Values estimated by a neural network (not calculations).

Crystal; Symmetry; System; Method; Remark; Result
LaMg2CrAu6; #72; -; ML-DFT-r2SCAN; -; plasma frequency 3.4 eV
(30-31)-oriented Ti2Ge surface; #189; -; ML-DFT-r2SCAN; -; electron work function 4.0 eV
(101)-oriented KNaTbNbO5 surface; #129; from the bulk band edges; ML-DFT-HSE06; 4f levels left out; E_vac − E_VBM 5.1 eV
ZnCuSb4O10; #42; -; ML-DFT-r2SCAN; -; orientation-averaged linear expansion coefficient α(300 K) 7 10⁻⁶/K
melt-quenched amorphous Zr0.69Ta0.2Ga0.11O2.04; -; -; ML-r2SCAN with HSE06's shift; "a learned potential made the glass; this method failed a lab check"; predicted Eg (Tauc) 4.9 eV
Nb2NSe2; R-3m; (01-18) surface; ML-RPBE; -; *CO adsorption energy ΔE from RPBE -0.7 eV
ZnGaSi5Ge5; P-3m1; -; ML-DFT-r2SCAN; -; plasma frequency 1.9 eV
melt-quenched amorphous Al0.8N0.12C0.04H0.04 (ρ = 3.035 g/cm³); -; -; ML-r2SCAN+rVV10; a learned potential made the glass; E_form 0.0 eV per atom
Sr3LaTa4O12; #204; -; ML-DFT-r2SCAN; -; intraband plasma energy at the r2SCAN level 3.8 eV
zirconium trisulphide (ZrS3); #11; As_S center; ML-DD-RSH-CAM; further charges may be stable; (-1/0) thermodynamic transition level above the valence band edge 1.5 eV
(100)-oriented PbCl2-type europous chloride surface; -; from the bulk band edges; ML-r2SCAN+rVV10; -; E_vac − E_VBM 4.3 eV
Ca2BiAlS5; Pnma; (012) surface; ML-r2SCAN+rVV10; -; E_surf 0.6 J m⁻²
(10-12)-oriented Hf4SnGeN2 surface; #187; -; ML-DFT-r2SCAN; -; E_surf 1.6 J m⁻²
BiCa gate electrode on a-HfO2; -; -; ML-DFT-r2SCAN; "a learned potential made the glass; this method failed a lab check"; effective workfunction Φ_eff 3.4 eV
SrTiO3/SrZrxTi1−xO3 (x = 0.25) heterojunction on a (001) KTaO3 substrate; -; -; an ML model of a dielectric-dependent hybrid with spin–orbit coupling; this method failed a lab check; conduction band offset of SrZr0.25Ti0.75O3 with respect to SrTiO3 0.0 eV
SiO2/HfO2 (amorphous, oxide dipole layer with Ca/Tm = 75/25); -; -; ML-DFT-r2SCAN; "a learned potential made the glass; this method failed a lab check; the HfO2 is largely crystalline"; change in threshold voltage -0.74 V
CeC2; Immm; -; ML-r2SCAN, quasi-harmonic to first order; -; αV/3 at 300 K (r2SCAN) 9 10⁻⁶/K
Ba8Sr8Ta7NbCr8O48; #216; -; ML-DFT-r2SCAN; -; clamped-ion permittivity ε∞ computed with the r2SCAN functional 5.1
CaPbF6; Fm-3m; -; ML-DFT-r2SCAN; -; effective hole mass 5 m_e
Tl2VSe2F; P21/m; -; ML-r2SCAN+rVV10; -; K0 30 GPa
ZrC on 3C-SiC(110); -; -; ML-DFT-r2SCAN; -; energy per unit interface area 2.7 J m⁻²
WC-type ZrTe(10-10)/hexagonal CrSi2(10-10) contact; -; -; ML-r2SCAN+rVV10 with HSE06 band edges; this method failed a lab check; Schottky barrier height for electrons 1.1 eV
Zn13BiO7N9; #6; V_N^{0} center, N-rich conditions; ML-DFT-r2SCAN; -; energy of formation 0.2 eV
melt-quenched amorphous Se0.69Te0.25Zr0.06; -; -; ML-r2SCAN with HSE06's shift; "a learned potential made the glass; this method failed a lab check"; predicted Eg (Tauc) 1.0 eV